Estimated by a model fitted to DFT

Within ML-estimated HSE06, the nearest-neighbour configuration of a single Ti atom replacing Hf and one Li atom in an interstitial position in HfO2 (space group Pca21) (remark: shallow levels aren't counted) is found to have a transition level above valence band (+1/0) of 3.44 eV.